All values below are estimates from a machine-learned model of what the named method would give, not calculations or measurements. Some random noise has been added.

ML-r2SCAN | interstitial S in the interfacial region of Sc3In/Si(110) (remark: an idealized interface) | interface segregation energy (referenced to the dopant inside the semiconductor, negative if the best interface site attracts it) | -4.5 eV
Method: ML-r2SCAN; property: work of separation; structure: an interface holding Mn at 3.5 atoms per nm² between Ag(111) and Sr-ended orthorhombic perovskite-type SrHfO3(010) (remark: not checked against measurements); value: 1.0 J/m².
Going by ML-r2SCAN+rVV10, the relaxed separation work for a film of TiN(001) on Ta3N5(110) (pseudobrookite structure) with O at 6.2 atoms per nm² at the interface (remark: this method failed its lab check) should be 1.54 J/m².
The ML-r2SCAN prediction for the segregation energy (minimum dopant energy over interface sites minus its energy within the semiconductor) of a single P atom replacing Si at an interface site in the Fe3Si/Si(111) stack (remark: an idealized interface) is about -0.8 eV.
Note that the ML-HSE06 pair stabilization energy (energy saved by combining two neutral defects into a neutral complex) for the nearest-neighbour configuration of Li occupying one Ga site and one Te atom in place of a host O atom in InGaZnO4 is 2.64 eV.
For a dopant-vacancy complex of composition In2V in germanium with one C atom in an interstitial position attached (remark: all defects neutral), the stepwise interstitial binding energy at the ML-HSE06 level of theory is 4.2 eV.
ML-HSE06 puts the neutral complex binding energy for a single C atom replacing Te immediately neighbouring one Cr atom in an interstitial position in zinc-blende ZnTe at about 3.34 eV.
The ML-r2SCAN number for the best-site segregation energy of Zn on the Si sublattice at the interface that Si(001) forms with amorphous Y0.8Al0.2O1.5 (remark: an idealized interface; a learned potential made the glass) is -0.04 eV.
In this work, the neutral binding energy (referenced to the two isolated neutral defects, positive if pairing is favoured) for a single Zr vacancy in the first coordination shell of the Sc-on-Si substitution in zircon, ZrSiO4 at the ML-HSE06 level is 1.8 eV.
For TaN-ended TaN(11-21) (ε-TaN structure) coated with Cu(111), with 2.9e14 atoms/cm² of Ti at the boundary (remark: not checked against measurements), the separation energy per unit area (after relaxation, impurity kept on the side that minimizes the energy) expected from ML-r2SCAN is about 2.8 J/m².
In ML-HSE06, the binding energy (drop in energy from two distant neutral defects to one neutral pair) associated with one N atom in place of a host F atom and substitutional S on the F site on neighbouring sites in fluorite CaF2 is 3.70 eV.
For reference, the ML-r2SCAN segregation energy for a single Zn interstitial at the interface between NiSi and SiGe(110) (remark: an idealized interface) is -2.0 eV.
The binding energy (cost of moving the two defects far apart, all species neutral) that ML-HSE06 assigns to a defect pair in GeO2 (P42/mnm) with Zr occupying one Ge site next to a single Ge vacancy is 0.8 eV.
Here the minimum segregation energy (interface minus semiconductor interior, at the most favourable site) for a substitutional P atom at the interface between Er and SiGe(001) (remark: an idealized interface) is given by ML-r2SCAN as -2.5 eV.
If ML-HSE06 is used for the nearest-neighbour pair of the Hf interstitial and one Bi atom in place of a host Ga atom in In0.5Ga0.5As, with In and Ga in alternate (001) planes (the real alloy is mostly random), the resulting neutral-pair binding energy (positive when the pair is more stable than its separate neutral parts) is 0.6 eV.
Modelling an interface between ScIr2 and SiGe(110) containing a single Zr interstitial (remark: an idealized interface) with ML-r2SCAN, one finds that the interfacial segregation energy (energy at the preferred interface site, taking the semiconductor interior as zero) is -2.4 eV.
The table lists the ML-HSE06 binding energy (drop in energy from two distant neutral defects to one neutral pair) for Cr on a host lattice site and the O interstitial side by side in silicon as 1.0 eV.
ML-HSE06 predicts the defect binding energy (pair and separate parts all uncharged, positive means bound) for the nearest-neighbour pair of substitutional S and substitutional Ga on the Si site in Si (Fd-3m) to be about 2.23 eV.
